Approximate values from a learned model for known or invented materials (not first-principles results).

| crystal | space group | system | theory | migration barrier [eV] |
|---|---|---|---|---|
| ZrNbO4 | I41md | oxygen vacancy (V_O) diffusion, path: the easiest | ML-r²SCAN on a learned potential's paths | 1.17 |
| ZnBeTe2 | Pmc21 | Te_i diffusion, path: the easiest | ML-HSE06 on a learned potential's paths | 0.18 |
| RuGeO3 | R-3 | O migration by the vacancy mechanism, charge: -2, path: the easiest | ML-HSE06 on a learned potential's paths | 1.54 |
| ZnHfO3 | C2/c | Zn_i diffusion, ion charge: 2, path: the easiest | ML-HSE06 on a learned potential's paths | 0.69 |
| OSi2 | P6222 | Si migration by the vacancy mechanism, path: the easiest | ML-r²SCAN on a learned potential's paths | 0.67 |
| Ge | P63/mmc | Ge migration by the vacancy mechanism, path: the easiest | ML-r²SCAN+rVV10 on a learned potential's paths | 0.35 |
| YI2Cl | C2/m | iodine vacancy (V_I) diffusion, ion charge: 2, path: the easiest | ML-r²SCAN+rVV10 on a learned potential's paths | 0.82 |
| Ge3Bi2Sb6 | R-3m | Sb_i diffusion, path: the easiest | ML-r²SCAN+rVV10 on a learned potential's paths | 0.42 |
| MgVO3 | R-3 | Mg_i diffusion, ion charge: 1, path: the easiest | ML-r²SCAN on a learned potential's paths | 1.33 |
| BaV(BF4)F6 | Pnma | F migration by the vacancy mechanism, charge: -1, path: the easiest | ML-r²SCAN on a learned potential's paths | 0.35 |
| MgSnP2 | I-42d | magnesium vacancy (V_Mg) diffusion, ion charge: 2, path: the easiest | ML-HSE06 on a learned potential's paths | 1.01 |
| Pd2PtAl6 | Immm | palladium vacancy (V_Pd) diffusion, path: the easiest | ML-r²SCAN on a learned potential's paths | 2.16 |